Values estimated by a neural network for possibly hypothetical materials.

Sn(100) on Pd2Si(0001) (Fe2P structure) was studied in ML-r2SCAN+rVV10 (remark: this method failed a lab check), where its work of adhesion (lesser of the work of separation and twice the metal surface energy) equals 1.18 J/m². Within ML-r2SCAN+rVV10, La6As2PS3 (space group C2/m) is found to have a R at λ = 650 nm of 14.8 %. Within ML-DFT (r2SCAN), Ba3Au4Si2Ge2 (space group P-3m1) is found to have an unscreened Drude plasma frequency ħω_p of 3.28 eV. Within ML-r2SCAN+rVV10 shifted to the HSE06 gap, C2H7N3O3 (space group Pna2_1) is found to have an ideal solar cell efficiency for a 0.5 μm thick absorber with direct absorption only of 0.1 %. Within ML-DFT (r2SCAN), CsK3B10H4S19 (space group C2/c) is found to have a K/μ of 2.03. Ba2BiSbO6 (space group Fm-3m) was studied in ML-r2SCAN + spin-orbit coupling, where its SOC-induced spin-splitting parameter α (conduction band) equals 0.0000 eV Å. Within ML-DFT (r2SCAN), the Au-Pd-Zn compound Au5Pd4Zn (space group P4/mmm) is found to have a predicted Eg^SOC of 0.00 eV. amorphous Al21Si13.7B8.2O28.5N28.5 was studied in ML-r2SCAN+rVV10 (remark: a learned potential made the glass), where its mean bond length equals 1.740 angstrom. Within ML-DFT (r2SCAN), the silver zinc aluminum sulfide AgZn2AlS4 (space group I-42m) is found to have a 33 component of the elastic stiffness tensor in Voigt notation of 97 GPa. Within ML-DFT (r2SCAN), the Zr-Ni-Hf compound Zr2Ni9Hf (space group P4/mmm) is found to have a R at λ = 633 nm of 63.6 %. Within ML-r2SCAN+rVV10, the cesium sodium neptunium telluride Cs3NaNp2Te6 (space group C2/m) (T = 300 K) is found to have a percentage of lattice thermal conductivity from wave-like tunnelling of 9.2. Within ML-DFT (r2SCAN), BiCuOS (space group P4/nmm) is found to have a 44 component of the elastic stiffness tensor in Voigt notation of 32.4 GPa.